ML-r2SCAN+rVV10 gives monolayer GeSe/Co(10-10) a unrelaxed work of separation of 3.07 J/m².
ML-r2SCAN+rVV10 predicts that monolayer PdSe2/Fe(110) has a unrelaxed work of separation of 3.82 J/m².